Compound & Symmetry & Theory & Energy of formation [eV per atom] \\
\hline
monoclinic Na$_{6}$Ti$_{2}$O$_{7}$ & C2/c, no. 15 & ML-DFT (r2SCAN) & -2.41 \\
orthorhombic GaAlSnO$_{5}$ & Pbam, no. 55 & ML-r2SCAN+rVV10 & -2.39 \\
orthorhombic Ba$_{3}$HfZrO$_{7}$ & Cmcm, no. 63 & ML-DFT (r2SCAN) & -3.50 \\
monoclinic ZnScAlS$_{4}$ & Cm, no. 8 & ML-r2SCAN+rVV10 & -1.49 \\
rhombohedral MgRuF$_{6}$ & R-3, no. 148 & ML-DFT (r2SCAN) & -2.66 \\
cubic Ca$_{27}$O$_{26}$S & F-43m, no. 216 & ML-hybrid DFT (HSE06) & -2.90 \\
tetragonal Hf$_{2}$Co$_{5}$Ni$_{7}$Sb$_{2}$P$_{6}$ & P-42m, no. 111 & ML-DFT (r2SCAN) & -0.57 \\
monoclinic Fe$_{2}$GaCrO$_{6}$ & Pc, no. 7 & ML-r2SCAN+U & -1.95 \\